Ba2Sr4Ga9Pd3Rh12 (P-4m2) was studied in ML-r2SCAN, where its C33 equals 111 GPa.